Note: every value here is a machine-learned estimate of the named method's result; none was calculated or measured. Some random noise has been added.

With ML-predicted HSE06, the binding energy (positive if they attract) (between neutral defects) for Cd on a lattice site neighboring Cr on a lattice site (Cd_Ge–Cr_Ge) in diamond-cubic germanium is 0.3 eV.
Note on the Ga–Na complex (Ga_{Si}–Na_{i}) in silicon-I: binding energy Eb for neutral defects (positive = bound) with ML-predicted HSE06 is about 1.7 eV.
When interstitial O next to interstitial W in diamond-cubic Ge (Fd-3m) is treated with ML-predicted HSE06, the association energy (neutral defects, positive if bound) is about 0.56 eV.
Evaluating the binding energy (positive if they attract) (between neutral defects) for the Pd–Zn complex (Pd_Ge–Zn_Si) in zinc blende Si0.5Ge0.5 (compositionally ordered alloy) with ML-predicted HSE06 gives 0.82 eV.
For the interstitial detachment energy (cost of moving the added interstitial far from the cluster, all species neutral) of Ru at an interstitial site added to the vacancy-dopant cluster Sb4V in diamond cubic Si (Fd-3m), ML-predicted HSE06 yields about 1.47 eV.
Modelling Sᵢ–Wᵢ in Si with ML-predicted HSE06, one finds that the pairing energy for neutral defects (positive if bound) is 0.8 eV.
